YCu2Ge2 in #129
functional: ML-r²SCAN
√⟨v_F²⟩: 7.08 ×10⁵ m/s

GaAg4Zn5 in P4/mmm
functional: ML-r²SCAN
unscreened free-electron (Drude) plasma energy: 8.18 eV

TiZrGe2Ga2 in P-6m2
functional: ML-r²SCAN
C12: 87 GPa

Hf2O(PO4)2 (hafnium oxide phosphate) in #12
functional: ML-r²SCAN
Fröhlich coupling constant α for electrons: 4.5